ML estimates for known or invented materials (not simulated directly).

amorphous Si52B48 oxynitride with 10% N
functional: ML-r²SCAN+rVV10
remark: a learned potential made the glass
density: 2.08 g/cm³

Bi3Ca3KO3RbSr3 (Cm)
functional: ML-PBEsol
shear modulus: 18.4 GPa

GeRh2Y (I4/mmm), neutral germanium vacancy (V_Ge), Ge-rich
functional: ML-r2SCAN
formation energy: 2.03 eV

natisite-type GeLi2O5Ti
functional: ML-r²SCAN+rVV10
bulk modulus: 109 GPa

Cl8ORe2(021) surface (C2/m)
functional: ML-r²SCAN+rVV10
surface energy: 0.13 J/m²

Pt9Si2Ta (P4/mmm), neutral tantalum vacancy (V_Ta), Ta-rich
functional: ML-r2SCAN
formation energy: 0.63 eV

TaAsO4 (Cc), at 300 K
functional: ML-r2SCAN
isotopically pure lattice thermal conductivity: 3.9 W/(m K)

CaGe2Pd (Cmcm)
functional: ML-r2SCAN
plasma frequency: 5.06 eV

Pt3Te4 on top of BeTe(001)
functional: ML-r²SCAN with HSE06 band edges
remark: this method failed a lab check
electron barrier: 2.25 eV

a-Al0.43Sn0.33In0.24O1.665
functional: ML-r²SCAN with HSE06's shift
remark: a learned potential made the glass; this method failed a lab check
predicted Tauc gap: 2.98 eV

a-B38Co13Fe49
functional: ML-r2SCAN
remark: a learned potential made the glass; the modulus is about 15% above a fully relaxed glass's
Young's modulus: 221 GPa

O6SeSr2Zn (I4/m)
functional: ML-r2SCAN
formation energy: -2.02 eV per atom

Bi2NiO6(111) surface (Pbcn)
functional: ML-r2SCAN
surface energy: 1.00 J/m²

cubic RbF(100) grown on orthorhombic K2Se3(100)
functional: ML-r²SCAN+rVV10
remark: this method failed a lab check
work of separation: 0.15 J/m²

amorphous Si42Mg30Ge28 oxide
functional: ML-r2SCAN
remark: a learned potential made the glass
formation energy: -2.68 eV/atom

K2RbAs3P6 (Cm)
functional: ML-r²SCANh
remark: without LO-TO splitting
highest zone-center phonon frequency: 461 cm⁻¹

a-Ti0.51Ge0.28Nb0.21O2.105
functional: ML-r²SCAN with HSE06's shift
remark: a learned potential made the glass; this method failed a lab check
predicted Tauc gap: 4.23 eV

W(110) on tugarinovite-structured MoO2(010)
functional: ML-r²SCAN+rVV10
remark: this method failed a lab check
work of separation: 3.19 J/m²

HgNa2S2SiTe2 (C2)
functional: ML-GW (G₀W₀@HSE06)
predicted band gap: 2.72 eV

GaSiTe4 (I-4)
functional: ML-r²SCAN+rVV10
predicted band gap: 0.00 eV

BaHIS (Pnma), hydrogen vacancy (V_H)
functional: ML-DD-RSH-CAM
remark: further charges may be stable
transition level above valence band (0/-1): 2.45 eV

amorphous Si63La24V13 oxide
functional: ML-r2SCAN
remark: a learned potential made the glass
formation energy: -3.06 eV/atom

1L-HfSe2 contacted by Ir(100)
functional: ML-r²SCAN+rVV10 with HSE06 band edges
remark: this method failed a lab check
electron barrier: 0.46 eV

F7RbSb2(010) surface (C2/c), from the bulk band edges
functional: ML-HSE06
ionization potential: 7.72 eV

In0.1875Ga0.8125P–AlP heterointerface, pseudomorphic on Ge(110)
functional: ML-HSE06+SOC
remark: this method failed a lab check
hole barrier from the first layer into the second: 0.53 eV

H30Li6Mn5Ta4(30-1) surface (C2/m)
functional: ML-r2SCAN
work function: 3.60 eV

K2AlF5 (dipotassium pentafluoroaluminate) (C2/m)
functional: ML-r2SCAN
formation energy: -3.55 eV per atom

tetragonal Ta2Ni(110) grown on cubic SrTiO3(100)
functional: ML-r²SCAN+rVV10
remark: this method failed a lab check
work of separation: 3.23 J/m²

As3Ge8NP12Zn8 (C2)
functional: ML-r²SCANh
formation energy: -0.26 eV per atom

RuAl(110) on litharge-structured PbO(001)
functional: ML-r²SCAN+rVV10 with HSE06 band edges
electron barrier: 0.66 eV

RuSb on top of 3C-SiC(001)
functional: ML-r²SCAN with HSE06 band edges
remark: this method failed a lab check
electron barrier: 0.59 eV

Al2F12Hg2S (C2/c)
functional: ML-r2SCAN
remark: without LO-TO splitting
highest zone-center phonon frequency: 837 cm⁻¹